Estimates for ideal, clean interfaces

cubic CdSe(100) on BaSnO3(100); ML-estimated r2SCAN+rVV10; work of separation W_sep 1.16 J/m2